Surrogate-model predictions

When Co at an interstitial site paired with Sb substituting for C at nearest-neighbour distance in 4H-SiC is calculated with ML-estimated HSE06, the energy lowering upon pairing, Sb_C(+1) + Co_i(0) → Sb_C–Co_i(+1) is 0.17 eV.